# Approximate values from a learned model for known or invented materials (not calculations)

compound	symmetry	method	result
Ba$_6$IrTe$_2$	P-62m	ML-r2SCAN+rVV10	absorptive part of the interband relative permittivity at 0.5 eV 26
TiFe$_6$Ge$_6$	P6/mmm	ML-r2SCAN	ρ·λ 69 ×10⁻¹⁶ Ω m²
CsTlPdCl$_4$	Pmmm	ML-r2SCAN+rVV10 shifted to the HSE06 gap	direct absorption onset at α = 10 μm⁻¹ 4.4 eV
Ta5GeCr4	P4/mmm	ML-r2SCAN	absorptive part of the interband relative permittivity at 0.75 eV 41
Ta$_2$IrB$_2$	P4/mbm	ML-r2SCAN	absorptive part of the interband relative permittivity at 5 eV 12
Sr$_2$Pd$_4$SbGe$_3$	P-4m2	ML-r2SCAN	theoretical density 7.6 g cm⁻³
La3P2As	Immm	ML-r2SCAN+rVV10	absorptive part of the interband relative permittivity at 1.25 eV 9
Al$_3$Sn(BO$_3$)$_4$	R32	ML-r2SCAN	modulus of elasticity in tension 268 GPa
HgZnTe (Hg content 43.75%)/Hg$_{0.375}$Cd$_{0.625}$S$_{0.3125}$Te$_{0.6875}$ heterojunction grown on Hg$_{0.375}$Cd$_{0.625}$Te(001)	-	ML-HSE06 with spin–orbit coupling	estimated band gap of Hg$_{0.375}$Cd$_{0.625}$S$_{0.3125}$Te$_{0.6875}$ 0.43 eV
tetragonal SrNiPoAs2	P4/nmm, tetragonal	ML-r2SCAN	universal anisotropy index (5G_V/G$_R$ + K$_V$/K$_R$ − 6) 0.4
TiO5	Cmcm	ML-r2SCAN+rVV10	reflectance at 633 nm 18 %
ScMnAsS	P2$_1$2$_1$2	ML-r2SCAN	largest site-resolved magnetic moment 4 μB
NbWCrMn	F-43m	ML-r2SCAN	universal anisotropy index (5G_V/G$_R$ + K$_V$/K$_R$ − 6) 0.5
Cs3NpSe2Cl4	C2/c	ML-r2SCAN+U	theoretical density 4.2 g cm⁻³
LaAuNb2	Cmcm	ML-r2SCAN	reflectance at 550 nm 58 %
V$_5$Nb	Amm2	ML-r2SCAN	DOS at the Fermi level 1.2 per eV per atom